These calculated values have been blurred a little, so none is exact

approximate HSE06 gives N occupying one O site immediately neighbouring the V_O defect in θ-Al2O3 [C2/m] (remark: a lower state of N_O–v_O(+2) may be missing) a transition level for +2/+1 relative to the VBM of 1.54 eV.
approximate HSE06 gives the 1NN complex of the N-on-S substitution with a vacant S site in molybdenite (MoS2) [P63/mmc] (remark: N_S–v_S(-2) has its parts in two layers; at or just beyond a band edge in HSE06) a thermodynamic -1/-2 level above the valence band of 1.4 eV.
approximate HSE06 gives the Mo_In-Sn_In pair in bixbyite In2O3 (remark: at or just beyond a band edge in HSE06) a (+2/+1) level measured from the valence band maximum of 2.5 eV.
approximate HSE06 gives the Ti_Al substitutional defect paired with Si at a site normally held by Al at nearest-neighbour distance in w-AlN (remark: at or just beyond a band edge in HSE06) a transition level above valence band (-1/-2) of 5.55 eV.
approximate HSE06 predicts that substitutional Ti on the Hf site in the first coordination shell of interstitial H in HfZrO4 [Pc] (an ordered alloy) has a position of the -2/-3 level above the VBM of 5.38 eV.
approximate HSE06 predicts that one Al atom in place of a host Si atom and Ga occupying one Si site on neighbouring sites in alpha-quartz SiO2 [P3221] has a -1/-2 level relative to the VBM of 3.68 eV.
approximate HSE06 predicts that a single F atom replacing O and the O vacancy side by side in rutile TiO2 (remark: sensitive to the host's soft mode) has a E(+1/0) − E_VBM of 3.99 eV.
approximate HSE06 predicts that the O_N-V_B complex in cubic BN has a -1/-2 level relative to the VBM of 3.21 eV.
approximate HSE06 predicts that a complex of S substituting for O and a F_i interstitial in baddeleyite-type HfO2 (remark: S_O–F_i(+6) can rearrange into a lower defect; S_O–F_i(+6) may not be converged; S_O–F_i(+5) can rearrange into a lower defect; the host may rearrange around S_O–F_i(+5); S_O–F_i(+5) may not be converged; S_O–F_i can rearrange into a lower defect) has a (+6/+5) level measured from the valence band maximum of 0 eV.
approximate HSE06 predicts that P on In's site next to P on In's site in cubic InP [F-43m] has a thermodynamic +2/0 level above the valence band of 0.81 eV.
approximate HSE06 predicts that the B_Si-C_N pair in β-Si3N4 has a +2/+1 thermodynamic level (from VBM) of -0.49 eV.
approximate HSE06 predicts that As on C's site in diamond has a ε(+1/0) − E_V of 5.37 eV.